Rough figures, taken from calculations and perturbed at random

compound & symmetry & system & method & remark & result \\
\hline
MgO & Fm-3m & Cu on Mg moving with a neighbouring V_Mg, q = -2, rock-salt, unpaired electrons: 1 & approximate r2SCAN & The lowest form has the vacancy as far from the guest as the definition allows, so they may repel, and be kept together only by the definition & kinetic barrier to long-range diffusion (in all three dimensions) 1.86 eV \\
monoclinic HfO2 & - & N_O substitution paired with a Ti atom occupying a Hf site & approximate HSE06 & the host may rearrange around N_O(+3) & binding energy (positive if they attract) (N_O(+3) + Ti_Hf(0) → N_O–Ti_Hf(+3)) 1.35 eV \\
HfZrO4 & Pc & one H atom in an interstitial position paired with the Hf monovacancy at nearest-neighbour distance, an ordered alloy & approximate HSE06 & the host may rearrange around v_Hf–H_i(+1); v_Hf(0) can rearrange into a lower defect; the host may rearrange around v_Hf(0); v_Hf can rearrange into a lower defect & binding energy of the pair in charge state +1 1.76 eV \\
corundum (Al2O3) & - & Zr on the Al site beside a Ti atom occupying an Al site & approximate HSE06 & - & transition level for +1/0 relative to the VBM 5.12 eV \\
monoclinic ZrO2 & - & Ca occupying one Zr site next to substitutional N on the O site & approximate HSE06 & the host may rearrange around Ca_Zr–N_O(0); Ca_Zr–N_O(-1) has rearranged away from the named sites; the host may rearrange around Ca_Zr–N_O(-1) & 0/-1 level, VBM-referenced 1.92 eV \\
Ga2O3 & C2/m & Na migration by the interstitial mechanism, β-phase, charge +1 & approximate r2SCAN & - & migration barrier (along [0 1 0]) 0.53 eV \\
4H-SiC & P63mc & C on Si's site next to O on C's site & approximate HSE06 & - & binding energy (positive if they attract) (C_Si(0) + O_C(+2) → C_Si–O_C(+2)) 1.84 eV \\
bulk hexagonal BN & - & 1NN complex of C occupying one B site with a single N atom replacing B & approximate HSE06 & - & fixed-charge binding energy (q = 0) 0.59 eV \\
La2O3 & P-3m1 & interstitial Ni diffusion, hexagonal, charge +2, unpaired electrons: 2 & approximate r2SCAN & The lowest form's or the saddle's largest moves, in the smaller cell and then in HSE06, add up to over 0.8 Å, so HSE06's value is less sure & hopping barrier for long-range diffusion (within the (0 0 1) plane) 0.91 eV \\
alpha-quartz SiO2 & P3221 & nearest-neighbour configuration of the H_i defect and Sn at a site normally held by Si & approximate HSE06 & - & stabilization energy of the pair in Sn_Si(0) + H_i(0) → Sn_Si–H_i(0) 1.64 eV \\
diamond cubic Si & Fd-3m & Se_Si substitution next to a vacancy on the Si site & approximate HSE06 & - & binding energy (Fermi level at mid-gap) 2.62 eV \\